MoV7Mg32O40 in P4/m by ML-r2SCAN+U, with HSE06's ε∞ => static dielectric constant 10.3
LuTbNa2F8 in C2/m by ML-r2SCAN0 => static dielectric constant 7.5
Na2W2O7 in C2 by ML-r2SCANh => static dielectric constant 14.1
In2VO5 in Pna21 by ML-r2SCAN+U and HSE06 => static dielectric constant 20.0
SnHfMg2O6 in P21/c by ML-r2SCAN => static dielectric constant 22.6
Fe2Ge2O7 in C2/c by ML-HSE06 => static dielectric constant 10.6
RaSr3Al4Ga12O28 in I222 by ML-r2SCAN => static dielectric constant 10.9
Rh3In5S12 in P-1 by ML-HSE06 => static dielectric constant 14.9
CoOF3 in P212121 by ML-r2SCAN and HSE06 => static dielectric constant 6.26
CrTlNa2F8 in Cmmm by ML-r2SCAN+U and HSE06 => static dielectric constant 5.82
Na2Cr2O7·2H2O in P21 by ML-r2SCAN => static dielectric constant 6.04
In5Al11O24 in P1 by ML-r2SCAN => static dielectric constant 10.9
Ba2Zn2As2O in C2/m by ML-r2SCAN => static dielectric constant 21.5
HoPO3 in Pnma by ML-r2SCAN+U and HSE06 => static dielectric constant 11.6
Cr2NiCuO8 in C2/m by ML-r2SCAN+U, with HSE06's ε∞ => static dielectric constant 8.9
AlCdCuTe3 in Cm by ML-r2SCAN and HSE06 => static dielectric constant 9.8
yttrium metaborate (YB3O6) in Ibam by ML-r2SCAN => static dielectric constant 8.2
Cu6Cd4NaP25 in P-3 by ML-r2SCAN+rVV10 => static dielectric constant 15.9
Li3Rb2Se4 in Fddd by ML-r2SCAN and r2SCAN+rVV10 => static dielectric constant 8.4
Fe2NiCl6 in P-3m1 by ML-r2SCAN+U+rVV10 and HSE06 => static dielectric constant 6.21
TiFeBiPbO6 in Pc by ML-r2SCAN+U and HSE06 => static dielectric constant 72
In14Ga2Bi2Se19 in C2/c by ML-r2SCAN => static dielectric constant 20.0
potassium thiobenzoate (C7H5KOS) in C2/c by ML-r2SCAN => static dielectric constant 4.46
Ti2OF5 in P3221 by ML-PBEsol+U => static dielectric constant 14.3
Cd3Se2S in P21 by ML-r2SCANh => static dielectric constant 9.3
Ba3Ca2MgCdHgTe8 in P21 by ML-r2SCAN and r2SCAN+rVV10 => static dielectric constant 14.8
SnCd4Mg2Ca2GeS12 in Pc by ML-r2SCAN and r2SCAN+rVV10 => static dielectric constant 8.8
HfAg2Ge8Se14O5 in P3221 by ML-r2SCAN+rVV10 => static dielectric constant 9.0
InNb3P3N11 in C2/m by ML-r2SCAN => static dielectric constant 27.4
digallium pentatelluride (Ga2Te5) in C2/m by ML-r2SCAN and r2SCAN+rVV10 => static dielectric constant 30.9
AlGaF6 in Imma by ML-r2SCAN => static dielectric constant 5.04
InCaN in P63mc by ML-r2SCAN => static dielectric constant 17.7